{"compound": "BaCuTeF", "space_group": "P4/nmm", "system": "(102) surface, from the bulk band edges", "method": "ML-DFT-r2SCAN", "valence band maximum below the vacuum level [eV]": 3.51}
{"compound": "NbCoO4", "space_group": "P2_1/c", "system": "(011) surface plane", "method": "ML-r²SCAN+U", "valence band maximum below the vacuum level [eV]": 7.43}
{"compound": "Ti8Hf5SiAs8N6", "space_group": "R3", "method": "ML-DFT-r2SCAN", "remark": "without LO-TO splitting", "highest-frequency Γ mode without LO–TO splitting [cm⁻¹]": 595}
{"compound": "RhScMgO4", "space_group": "P1", "system": "migration of the Rh vacancy, ion charge: 1, path: the easiest", "method": "ML-r²SCAN on a learned potential's paths", "activation energy for migration [eV]": 2.07}
{"compound": "Ga2Zn5O8", "space_group": "R3m", "method": "ML-DFT-r2SCAN", "elastic shear modulus [GPa]": 49}
{"compound": "Ga4CuAs3Te2", "space_group": "I-4m2", "system": "(100) surface plane", "method": "ML-RPBE", "H adsorption energy (RPBE) [eV]": 0.32}
{"compound": "Tl7Ni2Ca3", "space_group": "R-3m", "method": "ML-DFT-r2SCAN", "ΔHf [eV per atom]": -0.20}
{"compound": "PH29C16N2O11", "space_group": "Pm", "method": "ML-r²SCAN+rVV10", "electron effective mass m* [m_0]": 9.8}
{"compound": "Pt3Rh", "space_group": "I4/mmm", "system": "(114) surface plane", "method": "ML-DFT-r2SCAN", "E_surf [J/m2]": 1.86}
{"compound": "Al0.3125Ga0.6875N/In0.0625Al0.375Ga0.5625N on Al0.5Ga0.5N(0001)", "method": "ML-HSE06+SOC", "remark": "this method failed a lab check", "conduction band step from the first layer to the second layer [eV]": -0.15}
{"compound": "RhSbSe4", "space_group": "P-1", "method": "ML-r²SCAN+rVV10", "ΔHf [eV per atom]": -0.34}
{"compound": "C2H5ICuO4", "space_group": "P21/c", "method": "ML-DFT-HSE06", "estimated Eg [eV]": 3.25}